ML-r²SCAN gives the GaSi4Hg3Ge5As7(001) surface (space group Pm) (from the bulk band edges) an E_vac − E_CBM of 4.26 eV.
ML-r²SCAN gives V2Ga15Pd2Au20 (space group P63mc) an imaginary part of the interband dielectric function at 2 eV of 24.3.
ML-r²SCAN+U shifted to the HSE06 gap gives FeAl2ReO6 (space group P1) a Δn(589 nm) of 0.222.
ML-r²SCAN predicts that NbBO4 (space group P2/c) has an energy of cohesion of 6.73 eV per atom.
ML-r²SCAN gives Al3Mg4La2Ca8Ge4 (space group P-4m2) an absorption cross section per particle volume (C_abs/V) for a small sphere immersed in water, 400 to 700 nm of 18.0 μm²/μm³.
ML-r²SCAN gives Al2Pt3Mg (space group P4/mmm) an imaginary part of the interband dielectric function at 1.25 eV of 18.7.
ML-r²SCAN predicts that Zn2Pd4InSi3 (space group P-4m2) has an imaginary part of the interband dielectric function at 0.75 eV of 41.0.
ML-r²SCAN predicts that IrSnPd6 (space group P4/mmm) has a real relative permittivity (n² − k²) at 633 nm of -12.4.